Machine-learning estimates (not calculations)

[ML-r²SCAN] Sr2GaNi4Sn2Pd in Pc: energy width ΔE of the hyperbolic window = 0.00 eV
[ML-r²SCAN] NaSbSeO6 in P-31c: modulus of elasticity = 100 GPa